Estimates for ideal, clean interfaces

Rh2P(100) (Fm-3m)/HfSe3(001) (P21/m) was studied in ML-r2SCAN+rVV10 (remark: this method failed a lab check: work of separation), where its work of separation equals 2 J m-2.
NdN(100) (Fm-3m)/Ga2O3(01-12) (R-3c) was studied in ML-r2SCAN+rVV10, where its work of separation equals 2.6 J m-2.
Within ML-r2SCAN+rVV10, FePt(001) (P4/mmm)/Ba2ZrS4(101) (I4/mmm) (remark: this method failed a lab check: work of separation) is found to have a work of separation of 1.1 J m-2.
P63/mmc Ti(10-11) on P6/mmm FeSn(20-21) was studied in ML-r2SCAN+rVV10, where its work of separation equals 3.5 J m-2.
Within ML-r2SCAN+rVV10, Fe3Al2Si4(021) (Cmcm)/MoB2(10-11) (R-3m) is found to have a work of separation of 4.4 J m-2.
HoRh(110) (Pm-3m)/Co2Si(101) (Pnma) was studied in ML-r2SCAN+rVV10, where its work of separation equals 3.7 J m-2.
Within ML-r2SCAN+rVV10, Be(0001) on B-ended TiB2(0001) (aluminium diboride structure) (remark: this method has passed no lab check, and failed one on pairs that react) is found to have a work of separation of 4 J m-2.
Mo5Ge3(101) (I4/mcm)/Pt6Si5(001) (P21/m) was studied in ML-r2SCAN+rVV10, where its work of separation equals 3.3 J m-2.